Calculated results with some random noise added

With approximate HSE06, we obtain for the O vacancy paired with S substituting for O at nearest-neighbour distance in wurtzite ZnO a +2/0 charge-state transition energy above the VBM of 1.91 eV.
With approximate HSE06, we obtain for the Ti-on-Al substitution paired with La on the Al sublattice at nearest-neighbour distance in corundum (Al2O3) a +1/0 ionization level above the VBM of 3.91 eV.
Calculations on one Sr atom in place of a host La atom and Hf at a site normally held by Al side by side in rhombohedral LaAlO3 with approximate HSE06 yield a transition level for +1/0 relative to the VBM of -0.18 eV.
Calculations on the S_Si-V_Si pair in silicon with approximate HSE06 yield a transition level above valence band (+1/0) of 0.44 eV.
Calculations on the Sc_Hf-H_i pair in ferroelectric orthorhombic HfO2 with approximate HSE06 yield a (0/-2) level measured from the valence band maximum of 4.01 eV.
With approximate HSE06, we obtain for a complex of a vacant In site and the P vacancy at nearest-neighbour separation in zinc-blende InP (space group F-43m) (remark: v_In–v_P(+2) can rearrange into a lower defect; at or just beyond a band edge in HSE06) a +2/+1 level relative to the VBM of -0.22 eV.
With approximate HSE06, we obtain for the B_Ge substitutional defect adjacent to the Si vacancy in SiGe, ordered as zinc blende (the real alloy is random) a transition level above valence band (0/-1) of 0.58 eV.
With approximate HSE06, we obtain for substitutional Sc on the Hf sublattice next to Si at a Hf site in HfZrO4 (space group Pc) (an ordered alloy) a transition level above valence band (0/-1) of 1.27 eV.
Calculations on a F_N substitution paired with F at a N site in wurtzite GaN (space group P63mc) with approximate HSE06 yield an energy of the +4/+2 transition above the valence band top of 1.44 eV.
Calculations on substitutional Li on the Zn site with an interstitial H atom as its nearest neighbour in crystalline InGaZnO4, with Ga and Zn ordered in rows with approximate HSE06 yield a +1/0 level, VBM-referenced of 0.03 eV.
With approximate HSE06, we obtain for a complex of a carbon atom occupying an arsenic site and a vacant gallium site in cubic GaAs (remark: C_As–v_Ga can rearrange into a lower defect) a thermodynamic charge transition level (-2/-3) from the valence band of 1.2 eV.
Calculations on the Al_In-N_O complex in bixbyite In2O3 (space group Ia-3) with approximate HSE06 (remark: the host may rearrange around Al_In–N_O(+3)) yield a +3/+2 charge-state transition energy above the VBM of 1.75 eV.
With approximate HSE06, we obtain for a complex of the Te vacancy and a single In atom replacing Cd at nearest-neighbour separation in zinc-blende CdTe (space group F-43m) a location of ε(+3/+1) above the valence band edge of 0.64 eV.
With approximate HSE06, we obtain for the Mg_Al-S_N pair in wurtzite AlN a thermodynamic +1/0 level above the valence band of -0.05 eV.
Calculations on a single Al atom replacing C immediately neighbouring Mg occupying one C site in cubic diamond (C) with approximate HSE06 yield a transition level above valence band (+1/0) of 1.08 eV.
With approximate HSE06, we obtain for the La_Ca substitutional defect paired with La substituting for Ca at nearest-neighbour distance in fluorite CaF2 (remark: the host may rearrange around La_Ca–La_Ca(-1)) an energy of the 0/-1 transition above the valence band top of 8.61 eV.
Calculations on O on the C site in 4H-SiC with approximate HSE06 yield a ε(+1/0) − E_V of 2.04 eV.
Calculations on Li on Ga's site next to Li on Ga's site in β-Ga2O3 with approximate HSE06 (remark: the host may rearrange around Li_Ga–Li_Ga(+2); the host may rearrange around Li_Ga–Li_Ga(+1)) yield an energy of the +2/+1 transition above the valence band top of 0.04 eV.
With approximate HSE06, we obtain for a complex of substitutional Al on the Si sublattice and F in place of one O atom in α-quartz SiO2 a +1/0 level relative to the VBM of 0.32 eV.
Calculations on N substituting for S with Nb substituting for W as its nearest neighbour in bulk 2H-WS2 with approximate HSE06 yield a transition level above valence band (-1/-2) of 0.92 eV.
With approximate HSE06, we obtain for Sr at a site normally held by Zr and Cl occupying one O site on neighbouring sites in monoclinic ZrO2 (space group P21/c) (remark: Cl_O–Sr_Zr(+1) has rearranged away from the named sites; the host may rearrange around Cl_O–Sr_Zr(+1)) an energy of the +1/-1 transition above the valence band top of 1.02 eV.
Calculations on C on N's site in cubic BN with approximate HSE06 yield a 0/-1 level relative to the VBM of 1.38 eV.
With approximate HSE06, we obtain for Sc on Mg's site next to a vacancy of Mg in MgO (space group Fm-3m) a 0/-1 ionization level above the VBM of 0.63 eV.